Rough figures, taken from calculations and perturbed at random

Within approximate HSE06, the Al_Hf-Si_Hf complex in monoclinic HfO2 (space group P21/c) (remark: the host may rearrange around Al_Hf–Si_Hf(+1); the host may rearrange around Al_Hf–Si_Hf(+2)) is found to have a thermodynamic +2/+1 level above the valence band of 0.21 eV. Within approximate HSE06, N occupying one O site adjacent to a vacant O site in HfZrO4 (space group Pc) (an ordered alloy) (remark: a level of N_O–v_O may be missing) is found to have a transition level for -2/-3 relative to the VBM of 4.67 eV. Within approximate HSE06, the nearest-neighbour configuration of Zn at a site normally held by Ga and substitutional Ti on the Ga site in monoclinic Ga2O3 is found to have a location of ε(+1/0) above the valence band edge of 1.25 eV.